| crystal | symmetry | case | functional | remark | result |
|---|---|---|---|---|---|
| orthorhombic Ca8Zn2Al(021) slab | Immm | - | ML-r2SCAN meta-GGA | - | work function φ 2.76 eV |
| silicon(111)–titanium aluminum carbide 312 interface, with segregated P | - | - | ML-r2SCAN with HSE06 band edges | this method failed a lab check | ΦBn 0.35 eV |
| rhombohedral Bi | R-3m | single strontium impurity atom | ML-r2SCAN+rVV10 | - | impurity solution energy relative to its pure element -1.23 eV |
| Ba7Ca14TaS35O15 | P1 | - | ML-HSE06 hybrid DFT | - | predicted VBM–CBM gap 1.40 eV |
| cerium(001)/osmium diboride (210) (ruthenium diboride structure) interface | - | - | ML-r2SCAN+rVV10 | this method failed a lab check | W_sep 3.74 J/m2 |
| calcium titanate (100) [Pnma] on a germanium telluride (11-20) [R3m] substrate | - | - | ML-r2SCAN+rVV10 with HSE06 band edges | - | valence band lineup (CaTiO3 measured from GeTe) -3.65 eV |
| monolayer PbI2 on TiSe2 | - | - | ML-r2SCAN+rVV10 | - | work of adhesion W_adh for rigid separation 0.20 J/m2 |
| beryllium(10-10) [P63/mmc]/lithium nitride (10-10) [P6/mmm] Schottky contact | - | - | ML-r2SCAN+rVV10 with HSE06 band edges | this method failed a lab check | ΦBn 0.54 eV |
| monoclinic Mg2ScIn6Pd4 | P2 | - | ML-r2SCAN meta-GGA | - | B0 88 GPa |
| Ti4O5(100) [I4/m]/K2Pt(111) [Fm-3m] Schottky contact | - | - | ML-r2SCAN+rVV10 with HSE06 band edges | this method failed a lab check | ΦBn 0.06 eV |
| 4H-SiC–HoYO3 interface | - | - | ML-r2SCAN with hybrid band edges | a learned potential made the glass; this method failed a lab check; 4f levels left out | conduction band lineup (HoYO3 measured from 4H-SiC) -0.16 eV |
| silver(001)/ceria(111) (fluorite structure) interface | - | - | ML-r2SCAN+rVV10 with HSE06 band edges | - | ΦBn 0.83 eV |
| trigonal PtO2 | P-3m1 | F at the O position (F_O) | an ML model of the study of a defect (r2SCAN+rVV10, against HSE06's band edges) | further charges may be stable | energy of formation of the defect with the Fermi energy at the gap centre, in the growth limit that favours it 1.29 eV |
| platinum digermanide (101) [Pnnm]/lead sulfide (110) [Fm-3m] interface | - | - | ML-r2SCAN+rVV10 | this method failed a lab check | W_sep 0.97 J/m2 |
| amorphous Ge28As29Te43 (at.%) | - | - | an ML model of a learned potential | - | ρ 5.13 g cm⁻³ |
| hafnium oxide with a Hf3Al metal gate | - | - | ML-r2SCAN meta-GGA | a learned potential made the glass; this method failed a lab check | effective metal work function 3.50 eV |